Estimates for ideal, clean interfaces

When Ni₃Sn₄(100) grown on Nd₂O₂Se(0001) is calculated with ML-r2SCAN+rVV10 (remark: this method failed a lab check: work of separation), the W_sep is 1.4 J m-2.
We ran ML-r2SCAN+rVV10 on Co₂FeAl(110) grown on MoO₃(100) (remark: this method failed a lab check: work of separation) and found that its W_sep is 1.5 J m-2.
We ran ML-r2SCAN+rVV10 on F-43m BAs(100) on Pmn21 AgCd2GaS4(100) and found that its W_sep is 1.3 J m-2.
When Ni₂Si(001) grown on Zr₃Te(101) is calculated with ML-r2SCAN+rVV10, the W_sep is 3.4 J m-2.